Compound & Method & Remark & Estimated Tauc gap [eV] \\
\hline
glassy TiO2-B2O3 (molar ratio 71.8:28.2) & ML-r²SCAN with HSE06's shift & a learned potential made the glass; this method failed a lab check & 4.2 \\
amorphous Al56Mg27Hf17 oxide & ML-r²SCAN with HSE06's shift & a learned potential made the glass; this method failed a lab check & 5.7 \\
glassy Se45Cr30In25 & ML-r²SCAN with HSE06's shift & a learned potential made the glass; this method failed a lab check & 1.4 \\
glassy Ta2O5-ZrO2-HfO2 (molar ratio 28.2:47.4:24.4) & ML-r²SCAN with HSE06's shift & a learned potential made the glass; this method failed a lab check & 4.8 \\
amorphous Hf55Al45 oxynitride with 42% N & ML-r²SCAN with HSE06's shift & a learned potential made the glass; this method failed a lab check & 3.7 \\
glassy Si0.53Mg0.38B0.09O0.57N0.67 & ML-r²SCAN with HSE06's shift & a learned potential made the glass; this method failed a lab check & 4.8 \\
glassy Al0.76Hf0.13Zr0.11O0.59N0.69 & ML-r²SCAN with HSE06's shift & a learned potential made the glass; this method failed a lab check & 3.8 \\
glassy B2O3-GeO2 (molar ratio 52.7:47.3) & ML-r²SCAN with HSE06's shift & a learned potential made the glass; this method failed a lab check & 6.2 \\
glassy Se42Ga36P11Ge11 & ML-r²SCAN with HSE06's shift & a learned potential made the glass; this method failed a lab check & 1.4 \\
glassy Te52Ge34Se14 & ML-r²SCAN with HSE06's shift & a learned potential made the glass; this method failed a lab check & 0.6 \\
amorphous Ge52S48 & ML-r²SCAN with HSE06's shift & a learned potential made the glass; this method failed a lab check & 0.8 \\
glassy Si0.73W0.27O1.95N0.22 & ML-r²SCAN with HSE06's shift & a learned potential made the glass; this method failed a lab check & 4.1 \\
glassy Ta2O5-SiO2-HfO2-ZrO2 (molar ratio 22.7:36.8:27:13.5) & ML-r²SCAN with HSE06's shift & a learned potential made the glass; this method failed a lab check & 5.1 \\
glassy HfO2-CaO (molar ratio 69:31) & ML-r²SCAN with HSE06's shift & a learned potential made the glass; this method failed a lab check & 5.6 \\
glassy Ga2O3-In2O3-ZrO2 (molar ratio 69.4:15.7:14.8) & ML-r²SCAN with HSE06's shift & a learned potential made the glass; this method failed a lab check & 3.3 \\
glassy Sb53Te42In5 & ML-r²SCAN with HSE06's shift & a learned potential made the glass; this method failed a lab check & 0.4 \\
glassy Se51Te41Sb5In3 & ML-r²SCAN with HSE06's shift & a learned potential made the glass; this method failed a lab check & 0.7 \\
amorphous Sb26Ga8Te57Se9 & ML-r²SCAN with HSE06's shift & a learned potential made the glass; this method failed a lab check & 0.7 \\
glassy Si0.65Lu0.19Al0.16O0.8N0.68 & ML-r²SCAN with HSE06's shift & a learned potential made the glass; this method failed a lab check & 4.8 \\
amorphous Si48Al31Zr21 oxide & ML-r²SCAN with HSE06's shift & a learned potential made the glass; this method failed a lab check & 5.7 \\
glassy La2O3-Ga2O3 (38 mol% Ga2O3, balance La2O3) & ML-r²SCAN with HSE06's shift & a learned potential made the glass; this method failed a lab check & 4.8 \\
glassy WO3-PbO-BaO-TeO2 (molar ratio 41:32:20:7) & ML-r²SCAN with HSE06's shift & a learned potential made the glass; this method failed a lab check & 3.9 \\
glassy Hf0.8Al0.2O0.91N0.66 & ML-r²SCAN with HSE06's shift & a learned potential made the glass; this method failed a lab check & 3.5 \\
glassy Al0.7Ge0.19Ti0.11O0.84N0.54 & ML-r²SCAN with HSE06's shift & a learned potential made the glass; this method failed a lab check & 3.6 \\
glassy Al0.76Hf0.17Si0.07O1.41N0.14 & ML-r²SCAN with HSE06's shift & a learned potential made the glass; this method failed a lab check & 5.3 \\
glassy HfO2-Al2O3-SrO (molar ratio 80:14.3:5.7) & ML-r²SCAN with HSE06's shift & a learned potential made the glass; this method failed a lab check & 5.6 \\
glassy Se77Sb16Te7 & ML-r²SCAN with HSE06's shift & a learned potential made the glass; this method failed a lab check & 1.1 \\
glassy Hf33S30Y19Te18 & ML-r²SCAN with HSE06's shift & a learned potential made the glass; this method failed a lab check & 2.5 \\
amorphous Si78Ge8Al7N7 oxide & ML-r²SCAN with HSE06's shift & a learned potential made the glass; this method failed a lab check & 6.1 \\
amorphous Si64Y19Ca17 oxynitride with 47% N & ML-r²SCAN with HSE06's shift & a learned potential made the glass; this method failed a lab check & 4.7 \\
amorphous Hf73Ta15Al12 oxide & ML-r²SCAN with HSE06's shift & a learned potential made the glass; this method failed a lab check & 5.1 \\
glassy TeO0.33N1.11 & ML-r²SCAN with HSE06's shift & a learned potential made the glass; this method failed a lab check & 2.1 \\